Rough figures, taken from calculations and perturbed at random

Within approximate HSE, the Mg–Sc complex (Mg(Hf)–Sc(Hf)) in ordered Hf0.5Zr0.5O2 (Pc) (ordered alloy phase) (remark: the host may rearrange around Mg_Hf(0)) is found to have a pair binding energy for Mg(Hf) (q = 0) + Sc(Hf) (q = -1) → (Mg(Hf)–Sc(Hf)) (q = -1) (positive means attraction) of 0.84 eV.
An oxygen divacancy (Vac(O)–Vac(O)) in beta-Ga2O3 was studied in approximate HSE (remark: v_O–v_O(+4) has rearranged away from the named sites), where its transition level (2+/4+) above Ev equals 2.04 eV.
Within approximate HSE, N on Te's site next to P on Te's site in ZnTe (F-43m) (remark: the host may rearrange around N_Te–P_Te(+2)) is found to have a transition level (2-/2+) above Ev of -0.11 eV.
The Ga–Ga complex (Ga(In)–Ga(In)) in bixbyite In2O3 was studied in approximate HSE, where its pair binding energy for EF at the CBM (positive means attraction) equals 0.09 eV.
Within approximate HSE, the Au–Li complex (Au(Si)–Li(i)) in c-Si is found to have a donor level (0/+) above Ev of -0.12 eV.
Within approximate HSE, the O–S complex (O(N)–S(N)) in wurtzite GaN is found to have a pair binding energy for O(N) (q = +1) + S(N) (q = +1) → (O(N)–S(N)) (q = +2) (positive means attraction) of -0.31 eV.
The F–vacancy complex (F(O)–Vac(Ge)) in argutite (GeO2) was studied in approximate HSE (remark: the host may rearrange around F_O–v_Ge(0); F_O–v_Ge can rearrange into a lower defect), where its transition level (2-/0) above Ev equals 1.57 eV.
Diffusion of the Ti(Ta)-Vac(Ta) complex in rock-salt TaC was studied in approximate r²SCAN (remark: The lowest form has the vacancy as far from the guest as the definition allows, so they may repel, and be kept together only by the definition), where its energy barrier for three-dimensional migration equals 5.41 eV.
A vacancy of Zn next to a vacancy of Zn in InGaZnO4 (P2/m) (an ordered alloy) was studied in approximate HSE (remark: v_Zn–v_Zn(0) can rearrange into a lower defect; v_Zn–v_Zn can rearrange into a lower defect), where its acceptor level (-/0) below Ec equals 1.28 eV.
P interstitial migration in monoclinic HfO2 (q = -1) was studied in approximate r²SCAN, where its migration barrier in the (1 0 0) plane equals 1.61 eV.
The N–Si complex (N(C)–Si(C)) in cubic diamond (C) was studied in approximate HSE, where its pair binding energy for N(C) (q = 0) + Si(C) (q = 0) → (N(C)–Si(C)) (q = 0) (positive means attraction) equals 0.88 eV.
Within approximate HSE, the O–vacancy complex (O(P)–Vac(In)) in ZB InP (remark: O_P–v_In can rearrange into a lower defect) is found to have a double acceptor level (2-/-) above Ev of 0.64 eV.